Machine-learning estimates, not calculations

When As migration by the vacancy mechanism in HfO2 (space group P21/c) (monoclinic, on O's site, paired with a vacancy of O, charge +1) is calculated with surrogate DFT-HSE06, the migration barrier is 2.91 eV. When migration of the Zn_Ag–V_Ag pair in Ag (metallic silver) (space group #225) (fcc) is calculated with ML-DFT-r2SCAN, the migration barrier is 0.6 eV. We ran ML-estimated DFT-r2SCAN on Mg migration by the interstitial mechanism in SiC (space group P63mc) (4H, charge +2) and found that its migration barrier is 2.43 eV. We ran ML-predicted DFT-r2SCAN on Pd migration by the interstitial mechanism in CdTe (space group F-43m) (zinc-blende, charge 0) and found that its migration barrier is 0.47 eV. We ran ML-DFT-HSE06 on manganese hopping between interstitial positions in ZnSe (zinc monoselenide) (space group #216) (zinc-blende, 1+ charge state) and found that its migration barrier is 0.47 eV. We ran ML-DFT-r2SCAN on niobium hopping between interstitial positions in Si (elemental silicon) (space group #227) (diamond-cubic, 1+ charge state) and found that its migration barrier is 2.02 eV. When Mo migration by the interstitial mechanism in SnO2 (space group P42/mnm) (rutile, charge +4) is calculated with surrogate DFT-HSE06, the migration barrier is 1.49 eV. We ran estimated DFT-HSE06 on migration of the As_Zn–V_Zn pair in ZnTe (zinc telluride) (space group #216) (zinc-blende, 1- charge state) and found that its migration barrier is 1.81 eV. When S migration by the vacancy mechanism in TaN (space group P-6m2) (WC-type, on Ta's site, paired with a vacancy of Ta) is calculated with ML-predicted DFT-r2SCAN, the migration barrier is 3.71 eV. When cobalt hopping between interstitial positions in LiTaO3 (lithium metatantalate) (space group #161) (rhombohedral, 3+ charge state) is calculated with ML-predicted DFT-HSE06, the migration barrier is 2.38 eV. We ran ML-DFT-HSE06 on beryllium hopping between interstitial positions in AlAs (aluminium arsenide) (space group #216) (zinc-blende, 2+ charge state) and found that its migration barrier is 0.5 eV. We ran ML-estimated DFT-r2SCAN on copper hopping between interstitial positions in Y2O3 (yttrium(III) oxide) (space group #206) (bixbyite, neutral charge state) and found that its migration barrier is 0.67 eV. We ran surrogate DFT-r2SCAN on migration of the As_Mg–V_Mg pair in MgO (magnesium monoxide) (space group #225) (rock-salt, 1+ charge state) and found that its migration barrier is 3.02 eV. When iron hopping between interstitial positions in ZnO (zinc monoxide) (space group #186) (wurtzite, 2+ charge state) is calculated with estimated DFT-HSE06, the migration barrier is 0.73 eV. We ran ML-DFT-r2SCAN on silicon hopping between interstitial positions in YOF (yttrium oxide fluoride) (space group #166) (rhombohedral, neutral charge state) and found that its migration barrier is 1.35 eV. When Ga migration by the vacancy mechanism in In2O3 (space group Ia-3) (bixbyite, on In's site, paired with a vacancy of In, charge -3) is calculated with ML-DFT-r2SCAN, the migration barrier is 2.09 eV. We ran surrogate DFT-r2SCAN on hafnium hopping between interstitial positions in Y3Al5O12 (yttrium aluminium garnet) (space group #230) (garnet, 4+ charge state) and found that its migration barrier is 1.63 eV. When S migration by the interstitial mechanism in GeO2 (space group P42/mnm) (rutile, charge +4) is calculated with ML-predicted DFT-r2SCAN, the migration barrier is 2.03 eV. When vanadium migration by the interstitial mechanism in Cu2O (space group Pn-3m) (cuprite, charge 0) is calculated with surrogate DFT-r2SCAN, the migration barrier is 0.52 eV. When Br migration by the interstitial mechanism in BeO (space group P63mc) (wurtzite, charge +1) is calculated with estimated DFT-HSE06, the migration barrier is 1.73 eV. When sulfur hopping between interstitial positions in CaF2 (calcium difluoride) (space group #225) (fluorite-type, 2- charge state) is calculated with ML-estimated DFT-HSE06, the migration barrier is 0.86 eV. When migration of the S_P–V_P pair in InP (indium monophosphide) (space group #216) (zinc-blende, 2- charge state) is calculated with estimated DFT-r2SCAN, the migration barrier is 2.28 eV. We ran estimated DFT-r2SCAN on chlorine hopping between interstitial positions in ZrSiO4 (zirconium(IV) silicate) (space group #141) (zircon-type, 3+ charge state) and found that its migration barrier is 1.07 eV. When P migration by the vacancy mechanism in La2O3 (space group P-3m1) (hexagonal, on O's site, paired with a vacancy of O, charge -1) is calculated with ML-DFT-r2SCAN, the migration barrier is 2.63 eV.